Re(0001) on YOF(0001) (rhombohedral oxyfluoride structure)
functional: ML-r2SCAN+rVV10 with HSE06 band edges
electron barrier: 3.0 eV

Ba₃BiBO₃ (space group P6₃/mmc, no. 194)
functional: ML-r2SCANh
remark: without LO-TO splitting
highest zone-center phonon frequency: 1226 cm-1

a-Si₂₁Sb₂₇Te₁₈Se₃₄
functional: ML-HSE06
remark: a learned potential made the glass
estimated gap without tail states: 1.8 eV

MgCeN₂ (space group R3̄m, no. 166)
functional: ML-r2SCAN, averaged at 300 K, over all directions
mean hole mass: 1.3 mₑ

CsSbO₃ (space group C2/m, no. 12), missing Cs atom (VCs), in the growth limit that most favours this defect
functional: ML-r2SCAN with HSE06 band edges
remark: further charges may be stable
formation energy with Fermi level in mid gap: 1.1 eV

Sr5InGe2 (space group I4/mcm), neutral Ge vacancy, Ge-rich
functional: ML-r²SCAN
formation energy: 2.0 eV

ZnGeF₄ (space group Cc, no. 9)
functional: ML-r²SCAN
hole mass: 4 m_e

ML MoSSe (Se side down)/ruthenium aluminide (110)
functional: ML-r2SCAN+rVV10 with HSE06 band edges
remark: this method failed a lab check
electron barrier: 0.9 eV

a-Si₀.₅₉B₀.₂₃Mg₀.₁₈O₁.₅₅₆N₀.₀₉₉
functional: ML-r²SCAN
remark: a learned potential made the glass
static dielectric constant: 4.9

Y₃Nb₉CuGe₁₇ (space group R3m, no. 160)
functional: ML-r²SCAN
plasma frequency: 2.0 eV

amorphous Sb53Zn47 oxide
functional: ML-r²SCAN
remark: a learned potential made the glass
static dielectric constant: 15

In₀.₆₂₅Al₀.₀₆₂₅Ga₀.₃₁₂₅As/Al₀.₁₈₇₅In₀.₈₁₂₅P heterojunction, strained to In₀.₇₅Al₀.₂₅As (001)
functional: ML-HSE06 + SOC
remark: this method failed a lab check
electron barrier from the first layer into the second: 0.6 eV

Cs₃CuTeS₉ (space group Cmce, no. 64)
functional: ML-HSE06
estimated band gap: 2.3 eV

(101̄1)-oriented MoO₃ surface (space group R3̄c, no. 167), from the bulk band edges
functional: ML-HSE06
ionization energy: 9.4 eV

KTlWO₄·H₂O (space group Pbca, no. 61), neutral missing Tl atom (VTl), Tl-rich conditions
functional: ML-r²SCAN
formation energy: 2.9 eV

Pca21 PtGeSe(010) on Cmcm Ta3N5(001)
functional: ML-r2SCAN+rVV10 with HSE06 band edges
valence offset (film less substrate): -0.2 eV